Machine-learning estimates, not calculations

{"compound": "monoclinic HfO2", "system": "N–vacancy pair moving on the O sublattice, +1 charge state", "method": "ML-predicted r²SCAN", "migration barrier [eV]": 2.24}
{"compound": "3C-SiC", "space_group": "F-43m", "system": "Fe interstitial next to Cd substituting for C", "method": "ML-estimated HSE", "remark": "shallow levels aren't counted", "Ec − ε(2+/1+) [eV]": 1.74}
{"compound": "corundum (Al2O3)", "system": "missing Al atom next to Na substituting for Al", "method": "estimated HSE", "remark": "shallow levels aren't counted", "ε(0/1-) − Ev [eV]": 1.74}